Machine-learning estimates for materials that may not exist

ML-r2SCAN run on La6Co13In [I4/mcm, no. 140] finished: maximum plasma frequency = 1.9 eV
ML-r²SCAN shifted to the HSE06 gap run on zinc pertechnetate [C2/m, no. 12] finished: photon energy at which the direct absorption coefficient reaches 10 μm⁻¹ = 4.6 eV
ML-r²SCAN+U run on In3MoO7 [P2_12_12_1, no. 19] finished: vibrational free energy at 298 K = 34 meV atom⁻¹
ML-r2SCAN run on Rh5InY4 [P4/mmm] finished: σ_abs/V for a small spherical nanoparticle in water at λ = 400–700 nm = 22 μm²/μm³
ML-r²SCAN+U run on BiCoO(IO4) [P2_1/c, no. 14] finished: width of the largest phonon bandgap = 65 cm-1
ML-r2SCAN run on MgZr2Sc3Fe4N8 [P4mm, no. 99] finished: lowest free-carrier plasma energy = 0.9 eV
ML-r²SCAN with HSE06 band edges run on Fe2Ge2O7 [Fd-3m, no. 227], O interstitial, in the growth that favours it most (remark: further charges may be stable) finished: defect formation energy at the valence band maximum (q = +2) = 1.8 eV
ML-r2SCAN run on Bi5As4Sb [Amm2, no. 38] finished: imaginary part of the dielectric constant due to interband transitions at 1.25 eV = 71